Machine-learning estimates, not calculations

estimated HSE predicts that a pair made of sodium substituting for hafnium and titanium substituting for hafnium in HfO₂ (Pca2₁) has a complex binding energy for Fermi energy at the conduction band edge (positive if bound) of -0.89 eV.